A fitted model's guesses for possibly hypothetical materials:

ML-r²SCAN+rVV10 predicts that orthorhombic CaSnO$_{3}$(100) on top of chalcopyrite CuInTe$_{2}$(110), coincidence cell 2 (remark: this method failed a lab check) has an interface separation energy of 0.8 J m⁻². ML-r²SCAN+rVV10 gives cubic Nb$_{3}$Ge(111) on top of B1 MgO(100), coincidence cell 2 (remark: this method failed a lab check) an interface separation energy of 1.2 J m⁻². ML-r²SCAN+rVV10 gives Pm-3m TmTl(110) on P6422 TaSi2(10-11) (remark: this method failed a lab check) an interface separation energy of 2.6 J m⁻². ML-r²SCAN+rVV10 gives D0a Cu$_{3}$Al(100) on top of ZnP$_{2}$O$_{6}$(101) [P4$_{2}$/mnm] (remark: this method failed a lab check) an interface separation energy of 0.8 J m⁻². ML-r²SCAN+rVV10 gives tetragonal LuVO$_{4}$(100) on top of cubic Cu$_{3}$Au(100) (remark: this method failed a lab check) an interface separation energy of 1.2 J m⁻². ML-r²SCAN+rVV10 predicts that tetragonal Ta$_{2}$B(101) on top of tetragonal Ti$_{5}$Si$_{4}$(001) (remark: this method failed a lab check) has an interface separation energy of 4.6 J m⁻². ML-r²SCAN+rVV10 predicts that P63/mmc Ti(0001) on Fm-3m MnS(100) (remark: this method failed a lab check) has an interface separation energy of 2.7 J m⁻². ML-r²SCAN+rVV10 gives Fm-3m Cu(110) on Cmcm Ta3N5(110) (remark: this method failed a lab check) an interface separation energy of 1.8 J m⁻².